Estimated by a model fitted to DFT

cubic Sc2O3, Ga-on-O substitution next to one Ga atom in place of a host O atom
functional: ML-HSE06
remark: shallow levels aren't counted
E(+8/+6) − E_VBM: 1.38 eV

fluorite CeO2, nearest-neighbor pair of an extra, interstitial Co atom and Ge at a Ce site
functional: surrogate HSE06
binding energy (attraction positive) for Ge_Ce(-2) + Co_i(+1) → Ge_Ce–Co_i(-1): 1.2 eV